ZnSiAs$_2$ [I2$_1$2$_1$2$_1$, #24] by ML-r2SCAN+rVV10 -> predicted smallest direct band-gap energy E$_g$,dir 1.32 eV
CsKPdS$_2$ [Imm2, #44] by ML-HSE06 -> predicted smallest direct band-gap energy E$_g$,dir 2.84 eV